Values estimated by a neural network (not simulated directly)

At the ML-r2SCAN meta-GGA level, Nb5W4 in I4/mmm shows a 13 component of the elastic stiffness tensor in Voigt notation of 171 GPa.
According to ML-r2SCAN meta-GGA, tetragonal AlAg11Li4 in I4/mmm has a 13 component of the elastic stiffness tensor in Voigt notation of 65 GPa.
According to ML-r2SCAN+U, triclinic Cr3MoFe6O24 in P1 has a 13 component of the elastic stiffness tensor in Voigt notation of 28 GPa.
According to ML-r2SCAN meta-GGA, In3Nb4W in I422 has a 13 component of the elastic stiffness tensor in Voigt notation of 108 GPa.
At the ML-r2SCAN meta-GGA level, hexagonal Zr2Hf2As2PN in P-6m2 shows a 13 component of the elastic stiffness tensor in Voigt notation of 119 GPa.
At the ML-r2SCAN meta-GGA level, orthorhombic GaFe3Pt in Cmcm shows a 13 component of the elastic stiffness tensor in Voigt notation of 121 GPa.
According to ML-r2SCAN meta-GGA, Y4Pt2Ti3 in C2/m has a 13 component of the elastic stiffness tensor in Voigt notation of 51 GPa.
According to ML-r2SCAN meta-GGA, orthorhombic Cu4SrGe2 in Cmmm has a 13 component of the elastic stiffness tensor in Voigt notation of 58 GPa.
According to ML-r2SCAN meta-GGA, tetragonal SnAlPt5 in P4/mmm has a 13 component of the elastic stiffness tensor in Voigt notation of 168 GPa.
At the ML-r2SCAN meta-GGA level, orthorhombic In3PdLa2 in Pmm2 shows a 13 component of the elastic stiffness tensor in Voigt notation of 44 GPa.
According to ML-r2SCAN meta-GGA, rhombohedral Al2LiO3F in R-3m has a 13 component of the elastic stiffness tensor in Voigt notation of 46 GPa.
According to ML-r2SCAN+rVV10, monoclinic ZrScY2As4 in P2/m has a 13 component of the elastic stiffness tensor in Voigt notation of 64 GPa.
At the ML-r2SCAN meta-GGA level, CScO in P4/nmm shows a 13 component of the elastic stiffness tensor in Voigt notation of 89 GPa.
According to ML-r2SCAN meta-GGA, triclinic Gd3InO3S3 in P-1 has a 13 component of the elastic stiffness tensor in Voigt notation of 67 GPa.
According to ML-r2SCAN meta-GGA, orthorhombic Pt8CrAl7Ca7Ba in Amm2 has a 13 component of the elastic stiffness tensor in Voigt notation of 53 GPa.
At the ML-r2SCAN meta-GGA level, tetragonal Al2PdIrW2Ti2 in P-4m2 shows a 13 component of the elastic stiffness tensor in Voigt notation of 166 GPa.